These calculated values have been blurred a little, so none is exact

{"compound": "monoclinic HfO2", "system": "N-Li pair (N_{O}–Li_{i})", "method": "approximate HSE06 hybrid DFT", "binding energy (positive if they attract) (between neutral defects) [eV]": 4.55}
{"compound": "ZnO", "system": "Ag-Mg pair (Ag_{Zn}–Mg_{Zn})", "method": "approximate HSE06 hybrid DFT", "binding energy (positive if they attract) (Fermi level at the conduction band's bottom) [eV]": 0.1}
{"compound": "wurtzite AlN", "space_group": "P63mc", "system": "C on N's site next to O on N's site", "method": "approximate HSE06 hybrid DFT", "binding energy (positive if they attract) (C_N(-1) + O_N(+1) → C_N–O_N(0)) [eV]": 0.87}
{"compound": "cubic Y2O3", "space_group": "No. 206", "system": "F-H pair (F_{O}–H_{i})", "method": "approximate HSE06 hybrid DFT", "binding energy (positive if they attract) (between neutral defects) [eV]": 3.81}
{"compound": "baddeleyite (ZrO2)", "system": "Al-Ga pair (Al_{Zr}–Ga_{Zr})", "method": "approximate HSE06 hybrid DFT", "binding energy (positive if they attract) (Al_Zr(-1) + Ga_Zr(-1) → Al_Zr–Ga_Zr(-2)) [eV]": 0.04}
{"compound": "bromellite (BeO)", "system": "beryllium–oxygen divacancy (V_{Be}–V_{O})", "method": "approximate HSE06 hybrid DFT", "binding energy (positive if they attract) (v_Be(-2) + v_O(0) → v_Be–v_O(-2)) [eV]": 0.34}
{"compound": "alpha-quartz SiO2", "space_group": "P3221", "system": "B on Si's site next to Sn on Si's site", "method": "approximate HSE06 hybrid DFT", "binding energy (positive if they attract) (B_Si(0) + Sn_Si(0) → B_Si–Sn_Si(0)) [eV]": 0.47}
{"compound": "α-Al2O3", "space_group": "R-3c", "system": "Hf on Al's site next to N on O's site", "method": "approximate HSE06 hybrid DFT", "binding energy (positive if they attract) (Hf_Al(-1) + N_O(-1) → Hf_Al–N_O(-2)) [eV]": -0.65}
{"compound": "β-Ga2O3", "space_group": "No. 12", "system": "C-Fe pair (C_{O}–Fe_{Ga})", "method": "approximate HSE06 hybrid DFT", "binding energy (positive if they attract) (C_O(+1) + Fe_Ga(0) → C_O–Fe_Ga(+1)) [eV]": 0.62}
{"compound": "4H-SiC", "system": "Cl-F pair (Cl_{C}–F_{i})", "method": "approximate HSE06 hybrid DFT", "binding energy (positive if they attract) (Cl_C(+3) + F_i(-1) → Cl_C–F_i(+2)) [eV]": 2.22}
{"compound": "2H-MoS2", "system": "Ta-vacancy pair (Ta_{Mo}–V_{S})", "method": "approximate HSE06 hybrid DFT", "binding energy (positive if they attract) (between neutral defects) [eV]": 0.15}
{"compound": "ordered Hf0.5Zr0.5O2", "space_group": "No. 7", "system": "Mg-Y pair (Mg_{Hf}–Y_{Zr}), ordered alloy phase", "method": "approximate HSE06 hybrid DFT", "binding energy (positive if they attract) (Fermi level at the conduction band's bottom) [eV]": -0.07}